Learned estimates of DFT results for materials that may not exist.

orthorhombic Ca3BiO3F3 (space group Pnma, #62) | ML-r2SCAN meta-GGA | estimated smallest direct band-gap energy E_g,dir: 4.14 eV
tetragonal CaCoPN (space group P4/nmm, #129) | ML-r2SCAN meta-GGA | spectral width of the indefinite-permittivity range: 0.019 eV
tetragonal Rb3AuBr2 (space group I4/mmm, #139) | ML-r2SCAN+rVV10 | volume per atom: 40.6 Å³/atom
MnAu2 (space group I4/mmm) | ML-r2SCAN meta-GGA | optical reflectivity R at 650 nm: 53.7 %
monoclinic yttrium disilicide (YSi2) (space group C2/m, #12) | ML-r2SCAN meta-GGA | elastic modulus (E): 140 GPa
orthorhombic Mg15Np48GeN16 (space group Fmm2, #42) | ML-DFT (PBEsol) | elastic modulus (E): 114 GPa
orthorhombic TlMgAsO4 (space group Cmcm, #63) | ML-r2SCAN shifted to the HSE06 gap | c-axis refractive index at 589 nm: 1.94
trigonal Sc4C(0001) surface (space group P-3m1, #164) | ML-r2SCAN meta-GGA | direction-averaged surface stress (tensile positive): 0.42 N/m
monoclinic Nb2Cu3Te4Se (space group Pm, #6), neutral missing Nb atom (v_Nb), Nb-rich | ML-r2SCAN meta-GGA | total magnetic moment change ΔM: 0.00 μ_B
monoclinic ZrNSi2O7 (space group C2, #5) | ML-r2SCAN+U | estimated hydrostatic deformation potential of the lowest direct gap (dE/d ln V): -2.78 eV
tetragonal CeBaSbN (space group P4/nmm, #129) | ML-r2SCAN shifted to the HSE06 gap | long-wavelength birefringence: 0.60
trigonal Cs3PrSb2O6 (space group P-3m1, #164) | ML-r2SCAN+rVV10 (remark: 4f moments left out) | magnetic moment per atom: 0.000 Bohr magnetons per atom
Ni14GaSi (space group P4/mmm) | ML-r2SCAN meta-GGA | absorption cross section per particle volume (C_abs/V) for a small sphere immersed in water, 400 to 700 nm: 16.2 μm²/μm³
monoclinic Cs2LiPuBr6 (space group P21/c, #14) | ML-r2SCAN+rVV10 shifted to the HSE06 gap | birefringence at 589 nm: 0.0110
orthorhombic TiZnGe2 (space group Cmmm, #65) | ML-r2SCAN meta-GGA | elastic modulus c11: 190 GPa
monoclinic Zr2Fe3B2PbO12 (space group P21, #4), for T = 300 K | ML-r2SCAN meta-GGA | four-phonon percentage of the total scattering rate of heat-carrying phonons: 11.1